Surrogate-model predictions

| compound | functional | remark | work of separation [J/m²] |
|---|---|---|---|
| I4/mmm Bi2O2Te(103) on R-3m AgScO2(01-12) | estimated r²SCAN+rVV10 | - | 0.81 |
| pyrochlore bismuth iridate (110)/orthorhombic calcium chloride (010) junction | estimated r²SCAN+rVV10 | this method failed a lab check: work of separation | 0.76 |
| rock-salt terbium arsenide (100)/β-Lu<sub>2</sub>Si<sub>2</sub>O<sub>7</sub>(110) junction | estimated r²SCAN+rVV10 | this method failed a lab check: work of separation | 0.85 |
| cubic barium telluride (100)/antiperovskite Sr<sub>3</sub>BiN(110) junction | estimated r²SCAN+rVV10 | - | 0.46 |